Estimated by a model fitted to DFT

## hexagonal La2O3, La-vacancy-assisted migration of La-site Re, q=-3
ML-DFT-r2SCAN results
migration barrier: 2.04 eV

## tetragonal ZrO2, Cr diffusing interstitially, q=+3
ML-DFT-r2SCAN results
migration barrier: 2.47 eV

## GaN, Ga-vacancy-assisted migration of Ga-site P, q=-1
ML-DFT-r2SCAN results
migration barrier: 3.64 eV

## rutile SnO2, Sn-vacancy-assisted migration of Sn-site Be, q=-6
surrogate DFT-r2SCAN results
migration barrier: 1.76 eV

## 3C-SiC, Si-vacancy-assisted migration of Si-site N, q=-1
surrogate DFT-r2SCAN results
migration barrier: 5.79 eV

## AlAs, As-vacancy-assisted migration of As-site Cl, q=-1
ML-estimated DFT-r2SCAN results
migration barrier: 2.78 eV

## rhombohedral LiTaO3, In diffusing interstitially, q=+3
ML-DFT-HSE06 results
migration barrier: 2.36 eV

## monoclinic HfO2, Fe diffusing interstitially, q=0
surrogate DFT-r2SCAN results
migration barrier: 2.32 eV

## zinc-blende ZnS, Al diffusing interstitially, q=+1
ML-predicted DFT-r2SCAN results
migration barrier: 1.07 eV

## ordered crystalline InGaZnO4, Ta diffusing interstitially, q=+1
ML-estimated DFT-r2SCAN results
migration barrier: 1.05 eV

## zinc-blende BAs, Ta diffusing interstitially, q=+4
estimated DFT-HSE06 results
migration barrier: 2.72 eV

## α-quartz GeO2, Ga diffusing interstitially, q=-1
ML-estimated DFT-HSE06 results
migration barrier: 0.97 eV